Learned estimates of DFT results

Calculations on CaSc3Ta3As2O18 (C2/c) with ML-r²SCAN yield a clamped-ion permittivity ε_∞ computed with the r2SCAN functional of 4.4. Calculations on Li2CuCl4 (C2/m) with ML-HSE yield an electronic contribution to the dielectric constant of 3.1. With ML-r²SCAN, we obtain for the cesium molybdenum oxide Cs2MoO4 (Pnma, orthorhombic) an electronic contribution to the dielectric constant of 2.7. With ML-r²SCAN, we obtain for the calcium fluoride CaF2 (P21/m, monoclinic) a clamped-ion permittivity ε_∞ computed with the r2SCAN functional of 2.3. Calculations on the rubidium barium fluoride RbBaF3 (R-3, rhombohedral) with ML-r²SCAN yield a clamped-ion permittivity ε_∞ computed with the r2SCAN functional of 2.0. Calculations on the titanium yttrium oxide TiY3O6 (R-3, rhombohedral) with ML-r²SCAN+U yield an electronic contribution to the dielectric constant of 4.1. Calculations on the sodium silver aluminum telluride NaAgAl2Te4 (Pc, monoclinic) with ML-r²SCAN yield a clamped-ion permittivity ε_∞ computed with the r2SCAN functional of 6.2. Calculations on Bi3Lu3Sr2Hf4O18 (Cm, monoclinic) with ML-r²SCAN yield a clamped-ion permittivity ε_∞ computed with the r2SCAN functional of 5.3. With ML-r²SCAN, we obtain for the rubidium lead arsenide RbPbAs (P63mc, hexagonal) a clamped-ion permittivity ε_∞ computed with the r2SCAN functional of 10. Calculations on Bi2Eu2CaSrO8 (P4/ncc, tetragonal) with ML-r²SCANh yield an electronic contribution to the dielectric constant of 4.6. Calculations on Bi2MnEuB3H20 (P-4n2, tetragonal) with ML-r²SCAN and HSE06 yield an electronic contribution to the dielectric constant of 3.4. With ML-HSE, we obtain for the calcium platinum oxide Ca6PtO8 (Fm-3m, cubic) an electronic contribution to the dielectric constant of 3.5.